# Machine-learning estimates for possibly hypothetical materials

Y2CoZn (Amm2) by ML-DFT-r2SCAN → shear modulus μ 23.5 GPa
Sr3Y2 (I4/mmm) by ML-r2SCAN+rVV10 → shear modulus μ 11.3 GPa
Sc3Au4Al2 (C2/m) by ML-DFT-PBEsol → shear modulus μ 45.8 GPa
LaYAl6 (P4/mmm) by ML-DFT-r2SCAN → shear modulus μ 53 GPa
Y8Cr2FeIrN7 (R-3) by ML-DFT-r2SCAN → shear modulus μ 87 GPa
VSbTeO4 (Pbam) by ML-r2SCAN+U → shear modulus μ 24.3 GPa
ZnNi6O8 (Fm-3m) by ML-DFT-r2SCAN → shear modulus μ 82 GPa
RuZrAl6 (P4/mmm) by ML-DFT-r2SCAN → shear modulus μ 78 GPa
Hf4RuIr3 (I4/mmm) by ML-DFT-r2SCAN → shear modulus μ 59 GPa
Y6AtO12 (R-3) by ML-DFT-r2SCAN → shear modulus μ 66 GPa
CoIr3Pt2 (P2/m) by ML-DFT-r2SCAN → shear modulus μ 145 GPa
La4Bi2PN2 (C2/m) by ML-DFT-r2SCAN → shear modulus μ 17.4 GPa
K2Ta2TeMoO12 (P-4) by ML-DFT-r2SCAN → shear modulus μ 62 GPa
Mn3Au11 (C2/m) by ML-DFT-r2SCAN → shear modulus μ 30.3 GPa
K3BS3 (P21/m) by ML-r2SCAN+rVV10 → shear modulus μ 9.1 GPa
Sc6As5Sb (C2/m) by ML-r2SCAN+rVV10 → shear modulus μ 58 GPa
HgCd5Te6 (P31m) by ML-r2SCAN+rVV10 → shear modulus μ 13.0 GPa
SrCu (Pnma) by ML-r2SCAN+rVV10 → shear modulus μ 16.5 GPa
Sc4AuZn3 (P4/mmm) by ML-DFT-r2SCAN → shear modulus μ 47.1 GPa
Cu6B12O25 (P1) by ML-r2SCAN+U → shear modulus μ 91 GPa
KNbAs2 (P-62m) by ML-r2SCAN+rVV10 → shear modulus μ 24.8 GPa
CuGaS2 (Pna21) by ML-r2SCAN+rVV10 → shear modulus μ 39.0 GPa
Ag2RhV2S6 (P-1) by ML-DFT-r2SCAN → shear modulus μ 17.4 GPa
LuSeI (Pmmn) by ML-r2SCAN+rVV10 → shear modulus μ 16.7 GPa
Fe6H16F2N2O6SGe (P-1) by ML-r2SCAN+rVV10 → shear modulus μ 15.4 GPa
Ni2Ag4Pt3 (Cmmm) by ML-DFT-r2SCAN → shear modulus μ 53 GPa
GdZrF7 (P21) by ML-DFT-r2SCAN → shear modulus μ 28.4 GPa
Be4GeTe5 (P63mc) by ML-DFT-r2SCAN → shear modulus μ 36.8 GPa
Hf7Zr12Zn2Ni3 (Cmmm) by ML-DFT-r2SCAN → shear modulus μ 45.4 GPa
KTeN (P42/mmc) by ML-DFT-r2SCAN → shear modulus μ 10.7 GPa
Nb4NiIn (P4/mcc) by ML-DFT-r2SCAN → shear modulus μ 82 GPa
RbGaTe2 (I4/mcm) by ML-r2SCAN+rVV10 → shear modulus μ 14.3 GPa